These calculated values have been blurred a little, so none is exact.

For a Sc substitutional on Hf paired with an Y substitutional on Hf (Sc(Hf)–Y(Hf)) in monoclinic hafnium oxide (#14), we find the approximate DFT-HSE06 binding energy (positive if they attract) (between neutral defects) to be about 1.26 eV.
Applied to a face-centered cubic Rh(111)/cubic ZnSe(111)A stack (remark: this method failed a lab check: a barrier's change between two metals on one substrate), approximate r2SCAN+rVV10 with HSE06 band edges gives the hole barrier as about 0.64 eV.
The approximate HSE06 + spin-orbit coupling data give the hole barrier from the first layer into the second for InAs0.5P0.5/In0.3125Al0.6875As on InP(001) as about -0.07 eV.
Evaluating the top of the highest hop in which the guest moves for vacancy-assisted diffusion of substitutional F on O sites in tetragonal strontium titanate (#140, 3+ charge state) (remark: The guest and the vacancy have formal charges of one sign, so they may repel, and be kept together only by the definition) with approximate DFT-r2SCAN gives about 0.20 eV.
